These calculated values have been blurred a little, so none is exact.

Note that the approximate r²SCAN+rVV10 with HSE06 band edges valence-band edge of TeO2 above that of In2Se3-tet for a bilayer with In2Se3-tet on top of TeO2 (remark: this method failed a lab check: barrier for holes) is -1.17 eV.
For a substitutional Ga impurity at the Si site neighboring a substitutional S impurity at the O site in α-quartz SiO2, approximate HSE gives the transition level ε(0/-) measured from the VBM as 2.93 eV.
Approximate r²SCAN (VASP, unrelaxed) predicts the change in electron Schottky barrier height for Se for Si in the film (site 6, with 7 Ti and 2 Si as neighbours) at a contact of amorphous Ti0.50Si0.50 on Si, wide sample 3 to be 0.0 eV.
System: Al on Hf's site next to Sc on Hf's site in HfZrO4 (Pc, an ordered alloy) (remark: the host may rearrange around Al_Hf–Sc_Hf(0)); functional: approximate HSE; E_b for neutral defects (energy released on pairing): about 1.48 eV.
Within approximate r²SCAN, the shift of the VBO and CBO (AlAs − GaAs) for B in place of Al or Ga at the interface of AlAs on GaAs(001) (1.56×10¹⁴ per cm²) comes to about -0.01 eV.
The approximate r²SCAN functional places the work of separation with slabs frozen at the interface geometry for crystalline Ni on amorphous HfO2 with 4.5 O/nm² between them (remark: a learned potential made the glass) at 2.44 J/m^2.
We consider Zr diffusing interstitially in corundum Al2O3 (4+ charge state) (remark: 2 of the search's elastic bands or relaxations gave no result, which could hide a lower path), for which the approximate HSE migration barrier in all three dimensions is 4.44 eV.
With approximate HSE, the transition level ε(2+/0) measured down from the CBM for As on Si's site next to P on Si's site in 4H-SiC (P63mc) is about 0.48 eV.
For N in place of P at the interface of In0.5Al0.5P on In0.5Ga0.5P(001) (1.55×10¹⁴ per cm²), the approximate HSE segregation energy E_seg from the In0.5Al0.5P interior is 0.0 eV.
In approximate r²SCAN, the site energy for In-site substitution in the third atomic plane of InP (referenced to the main interfacial site) associated with Mg_Al or Mg_In at the In0.5Al0.5As/InP(001) interface (sheet concentration of 1.43×10¹⁴ atoms/cm²) is about 0.0 eV.
For a substitutional Ge impurity at the Al site neighboring an O self-interstitial in alpha-Al2O3 (R-3c), we find the approximate r²SCAN E_b for Ge(Al)[+] + O(i)[2-] → (Ge(Al)-O(i))[-] (energy released on pairing) to be about 0.83 eV.
The approximate r²SCAN data give the E_seg at the most stable site for lead in tantalum at 700 K as -0.46 eV.
